Estimated by a model fitted to DFT

Q: What does estimated r2SCAN+rVV10 give for a film of Nb(110) on TiC(100)?
A: The separation work is 3.88 J m-2.

Task: estimate the estimated r2SCAN+rVV10 result for a film of Bi$_{2}$O$_{2}$Se(103) on LiAlGe(110).
Answer: separation work 1.45 J m-2

Task: estimate the estimated r2SCAN+rVV10 result for P3121 IrGe4(0001) on P6/mmm AlB2(0001).
Answer: separation work 2.72 J m-2

Q: What does estimated r2SCAN+rVV10 give for a film of W$_{2}$B(001) on PaIr$_{3}$(110)?
A: The separation work is 5.73 J m-2.

Task: estimate the estimated r2SCAN+rVV10 result for CuPd(110) deposited on RuO$_{2}$(101) (remark: this method has passed no lab check, and failed one on pairs that react).
Answer: ideal work of separation (W$_{sep}$) 1.9 J m-2

Task: estimate the estimated r2SCAN+rVV10 result for a film of ScB$_{12}$(110) on YZn(100).
Answer: separation work 4.09 J m-2

Task: estimate the estimated r2SCAN+rVV10 result for Cmcm Pd3S(001) on R3c Ag3AsSe3(11-20) (remark: this method failed a lab check: work of separation).
Answer: separation work 1.74 J m-2

Task: estimate the estimated r2SCAN+rVV10 result for a film of Mg$_{3}$Sb$_{2}$(10$\bar{1}$1) on PbI$_{2}$(0001).
Answer: separation work 0.25 J m-2

Q: What does estimated r2SCAN+rVV10 give for a film of ScPt(110) on SrSnO$_{3}$(001) (remark: this method failed a lab check: work of separation)?
A: The separation work is 2.76 J m-2.

Task: estimate the estimated r2SCAN+rVV10 result for a film of Ge(110) on Ca$_{2}$SnO$_{4}$(101).
Answer: separation work 1.02 J m-2

Task: estimate the estimated r2SCAN+rVV10 result for a film of Ni(111) on Ca$_{3}$SnO(100) (remark: this method failed a lab check: work of separation).
Answer: separation work 1.29 J m-2

Q: What does estimated r2SCAN+rVV10 give for a film of Ni$_{2}$Si(100) on HfSe$_{3}$(001) (remark: this method failed a lab check: work of separation)?
A: The separation work is 1.49 J m-2.

Task: estimate the estimated r2SCAN+rVV10 result for a film of Co$_{2}$Si(101) on hexagonal C(0001).
Answer: separation work 0.78 J m-2

Q: What does estimated r2SCAN+rVV10 give for a film of NbGe$_{2}$(0001) on SrCO$_{3}$(001) (remark: this method failed a lab check: work of separation)?
A: The separation work is 0.75 J m-2.

Task: estimate the estimated r2SCAN+rVV10 result for R-3m La2GeI2(0001) on Cc Cu2SiSe3(010).
Answer: separation work 0.2 J m-2

Q: What does estimated r2SCAN+rVV10 give for a film of NdAlO$_{3}$(0001) on GdVO$_{4}$(110)?
A: The separation work is 1.39 J m-2.

Q: What does estimated r2SCAN+rVV10 give for a film of Zr$_{2}$Si(101) on TaNi$_{3}$(010)?
A: The separation work is 4.5 J m-2.

Q: What does estimated r2SCAN+rVV10 give for a film of ZrRu(110) on HfH$_{2}$(101)?
A: The separation work is 2.94 J m-2.

Q: What does estimated r2SCAN+rVV10 give for a film of TaSb$_{2}$(10$\bar{1}$) on Er(0001)?
A: The separation work is 2.44 J m-2.

Q: What does estimated r2SCAN+rVV10 give for a film of NbP(001) on Nb$_{3}$Ge(100)?
A: The separation work is 4.36 J m-2.

Q: What does estimated r2SCAN+rVV10 give for a film of Fe(110) on AgYTe$_{2}$(001) (remark: this method failed a lab check: work of separation)?
A: The separation work is 1.61 J m-2.

Task: estimate the estimated r2SCAN+rVV10 result for a film of Ru(10$\bar{1}$0) on LaMg(100).
Answer: separation work 3.68 J m-2

Q: What does estimated r2SCAN+rVV10 give for a film of Pd$_{3}$Sn(100) on Ti$_{3}$AlN(110)?
A: The separation work is 4.44 J m-2.

Q: What does estimated r2SCAN+rVV10 give for P63/mmc Mo2GaC(0001) on P-3m1 Ni2In3(0001)?
A: The separation work is 3.14 J m-2.